Neural-network predictions for possibly hypothetical materials (not calculations).

Q: What does ML-r2SCAN+rVV10 with HSE06 band edges give for O on P's site in CuP10 in P-1 (in the growth that favours it most) (remark: further charges may be stable)?
A: The formation energy with Fermi level in mid gap is 1.92 eV.

Q: What does ML-r2SCAN give for Ti/V site exchange in monoclinic Ti2V2C3 in C2/m (charge: 0)?
A: The energy to exchange two nearby atoms is 0.41 eV.

Q: What does ML-r2SCAN give for trigonal Cu3Zn2Ge in P-3m1?
A: The formation energy is 0.03 eV per atom.

Task: estimate the ML-HSE06 + SOC result for the interface of Mg0.75Cd0.25S with GaAs on a (001) InP substrate (remark: this method failed a lab check).
Answer: hole barrier from the first layer into the second -2.09 eV

Task: estimate the ML-r2SCAN result for crystalline Ta3Cr on amorphous HfO2 with 4.5 O/nm² between them (remark: a learned potential made the glass; this method failed a lab check).
Answer: effective work function 3.93 eV

Task: estimate the ML-r2SCAN+rVV10 with HSE06 band edges result for a chlorine dopant on a sulfur site (Cl_{S}) in triclinic AuPS4 in P-1 (remark: further charges may be stable).
Answer: transition level above valence band (+1/0) 0.59 eV

Task: estimate the ML-r2SCAN with HSE06's shift result for amorphous Hf50Ta27Al13Si10 oxide (remark: a learned potential made the glass; this method failed a lab check).
Answer: predicted Tauc gap 5.03 eV

Task: estimate the ML-r2SCAN and r2SCAN+rVV10 result for monoclinic AlGaH4ClO4F in P2_1/m.
Answer: electronic permittivity 2.61

Task: estimate the ML-r2SCAN+rVV10 with HSE06 band edges result for cubic NdSe(100) deposited on cubic Cu3NbSe4(110), coincidence cell 4 (remark: this method failed a lab check; 4f levels left out).
Answer: electron barrier 0.40 eV

Q: What does ML-r2SCAN+U give for CrGe2F6 in C2/c (remark: without LO-TO splitting)?
A: The highest zone-center phonon frequency is 570 cm⁻¹.

Task: estimate the ML-r2SCAN+rVV10 result for monolayer BiOBr on a Bi(01-12) electrode.
Answer: unrelaxed work of separation 0.25 J/m²

Q: What does ML-r2SCAN+rVV10 give for the (100) surface plane of tetragonal AcAl3Te6 in P4/ncc?
A: The surface energy is 0.36 J/m².